Surrogate-model predictions

With surrogate r²SCAN+rVV10, we obtain for a VH2(111) [Fm-3m]/Er(0001) [P63/mmc] junction a work of separation of 2.78 J/m².
With surrogate r²SCAN+rVV10, we obtain for a ZrS2(0001) [P-3m1]/CsO(010) [Immm] junction a work of separation of 0.53 J/m².
Calculations on a Pb3O4(110) [Pbam]/SrZnO2(001) [Pnma] junction with surrogate r²SCAN+rVV10 yield a work of separation of 0.92 J/m².
With surrogate r²SCAN+rVV10, we obtain for a MgI2(0001) [P-3m1]/SrMg2N2(10-11) [P-3m1] junction a work of separation of 0.24 J/m².
Calculations on an Al2O3(0001) [R-3c]/CsCl(110) [Pm-3m] junction with surrogate r²SCAN+rVV10 yield a work of separation of 1.09 J/m².
Calculations on Ce(001) on β-YF3-type YF3(001) with surrogate r²SCAN+rVV10 (remark: this method failed a lab check: a work of adhesion's change between two substrates) yield a work of separation of 1.28 J/m².
With surrogate r²SCAN+rVV10, we obtain for Fm-3m Au(111) on P63/mmc Mg(10-11) a work of separation of 2.54 J/m².
Calculations on a HfH2(101) [I4/mmm]/ScPO4(100) [I41/amd] junction with surrogate r²SCAN+rVV10 (remark: this method failed a lab check: work of separation) yield a work of separation of 1.15 J/m².